{"formula": "Sr3Au/amorphous HfO2 gate stack, interfacial oxygen 7 nm⁻²", "xc": "ML-r2SCAN meta-GGA", "remark": "a learned potential made the glass", "W_sep (unrelaxed) [J m-2]": 2.95}
{"formula": "Os3Y/amorphous HfSiO4 gate stack, interfacial oxygen 2 nm⁻²", "xc": "ML-r2SCAN meta-GGA", "remark": "a learned potential made the glass", "W_sep (unrelaxed) [J m-2]": 2.09}
{"formula": "Hf3Mo/amorphous SiO2 gate stack", "xc": "ML-r2SCAN meta-GGA", "remark": "a learned potential made the glass", "W_sep (unrelaxed) [J m-2]": 3.19}
{"formula": "crystalline ScTaC2/amorphous Al2O3 gate stack", "xc": "ML-r2SCAN meta-GGA", "remark": "a learned potential made the glass", "W_sep (unrelaxed) [J m-2]": 1.67}
{"formula": "IrAu/amorphous HfSiO4 gate stack", "xc": "ML-r2SCAN meta-GGA", "remark": "a learned potential made the glass", "W_sep (unrelaxed) [J m-2]": 0.33}
{"formula": "TiIn/amorphous ZrO2 gate stack", "xc": "ML-r2SCAN meta-GGA", "remark": "a learned potential made the glass", "W_sep (unrelaxed) [J m-2]": 2.08}
{"formula": "Ir3Ca/amorphous Al2O3 gate stack", "xc": "ML-r2SCAN meta-GGA", "remark": "a learned potential made the glass", "W_sep (unrelaxed) [J m-2]": 1.92}
{"formula": "crystalline Ti3Os/amorphous HfO2 gate stack", "xc": "ML-r2SCAN meta-GGA", "remark": "a learned potential made the glass", "W_sep (unrelaxed) [J m-2]": 4.26}
{"formula": "Bi3Hf/amorphous HfSiO4 gate stack", "xc": "ML-r2SCAN meta-GGA", "remark": "a learned potential made the glass", "W_sep (unrelaxed) [J m-2]": 0.39}
{"formula": "WLu/amorphous ZrO2 gate stack", "xc": "ML-r2SCAN meta-GGA", "remark": "a learned potential made the glass", "W_sep (unrelaxed) [J m-2]": 4.18}
{"formula": "Ti3Mg/amorphous HfO2 gate stack", "xc": "ML-r2SCAN meta-GGA", "remark": "a learned potential made the glass", "W_sep (unrelaxed) [J m-2]": 3.10}
{"formula": "crystalline Nb3HfN4/amorphous HfO2 gate stack", "xc": "ML-r2SCAN meta-GGA", "remark": "a learned potential made the glass", "W_sep (unrelaxed) [J m-2]": 2.02}
{"formula": "crystalline Tc3ZrN4/amorphous ZrO2 gate stack", "xc": "ML-r2SCAN meta-GGA", "remark": "a learned potential made the glass", "W_sep (unrelaxed) [J m-2]": 2.45}
{"formula": "AuNb/amorphous SiO2 gate stack", "xc": "ML-r2SCAN meta-GGA", "remark": "a learned potential made the glass", "W_sep (unrelaxed) [J m-2]": 0.27}
{"formula": "crystalline Ag3Re/amorphous HfSiO4 gate stack, interfacial oxygen 4.5 nm⁻²", "xc": "ML-r2SCAN meta-GGA", "remark": "a learned potential made the glass", "W_sep (unrelaxed) [J m-2]": 1.50}
{"formula": "FeIr/amorphous Al2O3 gate stack, interfacial oxygen 4.5 nm⁻²", "xc": "ML-r2SCAN meta-GGA", "remark": "a learned potential made the glass", "W_sep (unrelaxed) [J m-2]": 1.90}
{"formula": "crystalline Cr3SiN4/amorphous ZrO2 gate stack, interfacial oxygen 2 nm⁻²", "xc": "ML-r2SCAN meta-GGA", "remark": "a learned potential made the glass", "W_sep (unrelaxed) [J m-2]": 3.39}
{"formula": "AlLu on amorphous Al2O3", "xc": "ML-r2SCAN meta-GGA", "remark": "a learned potential made the glass", "W_sep (unrelaxed) [J m-2]": 2.88}
{"formula": "Ir3Cu/amorphous Al2O3 gate stack", "xc": "ML-r2SCAN meta-GGA", "remark": "a learned potential made the glass", "W_sep (unrelaxed) [J m-2]": 1.47}
{"formula": "crystalline TaZr/amorphous ZrO2 gate stack", "xc": "ML-r2SCAN meta-GGA", "remark": "a learned potential made the glass", "W_sep (unrelaxed) [J m-2]": 4.05}
{"formula": "CaZr/amorphous Al2O3 gate stack", "xc": "ML-r2SCAN meta-GGA", "remark": "a learned potential made the glass", "W_sep (unrelaxed) [J m-2]": 2.82}
{"formula": "IrV/amorphous ZrO2 gate stack, interfacial oxygen 2 nm⁻²", "xc": "ML-r2SCAN meta-GGA", "remark": "a learned potential made the glass", "W_sep (unrelaxed) [J m-2]": 3.59}
{"formula": "Ni3Au on amorphous HfO2", "xc": "ML-r2SCAN meta-GGA", "remark": "a learned potential made the glass", "W_sep (unrelaxed) [J m-2]": 1.30}
{"formula": "Sc3Mo/amorphous HfSiO4 gate stack", "xc": "ML-r2SCAN meta-GGA", "remark": "a learned potential made the glass", "W_sep (unrelaxed) [J m-2]": 3.29}
{"formula": "crystalline MoHf/amorphous ZrO2 gate stack, interfacial oxygen 7 nm⁻²", "xc": "ML-r2SCAN meta-GGA", "remark": "a learned potential made the glass", "W_sep (unrelaxed) [J m-2]": 3.74}
{"formula": "Mn3W/amorphous ZrO2 gate stack, interfacial oxygen 2 nm⁻²", "xc": "ML-r2SCAN meta-GGA", "remark": "a learned potential made the glass", "W_sep (unrelaxed) [J m-2]": 3.08}
{"formula": "crystalline RuTa on amorphous Al2O3", "xc": "ML-r2SCAN meta-GGA", "remark": "a learned potential made the glass", "W_sep (unrelaxed) [J m-2]": 3.14}
{"formula": "HfSn/amorphous Al2O3 gate stack", "xc": "ML-r2SCAN meta-GGA", "remark": "a learned potential made the glass", "W_sep (unrelaxed) [J m-2]": 1.13}
{"formula": "crystalline W3TaN4 on amorphous HfSiO4 with 7 O/nm² between them", "xc": "ML-r2SCAN meta-GGA", "remark": "a learned potential made the glass", "W_sep (unrelaxed) [J m-2]": 2.51}
{"formula": "IrCr on amorphous HfO2", "xc": "ML-r2SCAN meta-GGA", "remark": "a learned potential made the glass", "W_sep (unrelaxed) [J m-2]": 2.75}
{"formula": "AgNi/amorphous HfO2 gate stack, interfacial oxygen 2 nm⁻²", "xc": "ML-r2SCAN meta-GGA", "remark": "a learned potential made the glass", "W_sep (unrelaxed) [J m-2]": 1.78}
{"formula": "Ta3Ti/amorphous HfO2 gate stack", "xc": "ML-r2SCAN meta-GGA", "remark": "a learned potential made the glass", "W_sep (unrelaxed) [J m-2]": 3.65}